Estimates, from a fitted model

Columns: ML-estimated m_e* [free electron masses]; ML-estimated heat of formation [eV/atom]
lead europium telluride (Pb0.98Eu0.02Te), 0.057 -0.39
Cd1.363Ni0.087In1.1Sn0.45O4, 0.203 -1.69
gadolinium gallium vanadium oxide (Gd2GaVO7), 5.5 -3.10
Al3KCs4Se10O29, 1.47 -1.62
tetragonal sodium potassium bromide (NaKBr2) (P4/nmm, no. 129), 0.381 -1.96
SbTeN, 0.182 0.18
SO (sulphur monoxide), 1.66 -0.85
Cd3N2 (cadmium nitride), 0.0484 0.25
chromium europium oxide (Cr2EuO4), 1.81 -2.72
NaSb5S8, 0.53 -0.41
indium aluminum magnesium oxide (InAlMg3O6), 0.374 -2.89
monoclinic LaTeIO4 (C2/m, no. 12), 1.15 -2.12
Cd1.45In1.056Sc0.044Sn0.45O4, 0.202 -1.71
SnEu6Ge6Se16, 0.345 -1.17
sodium cadmium antimonide (NaCdSb), 0.155 -0.38
Re3O7Br6.44I0.56, 2.27 -1.02